Neural-network predictions for possibly hypothetical materials (not first-principles results)

When RuMn<sub>6</sub>O<sub>6</sub>B<sub>2</sub>F<sub>8</sub> [I4/m, no. 87] is calculated with ML-r2SCAN+rVV10, the predicted band gap E<sub>g</sub> is 1.60 eV.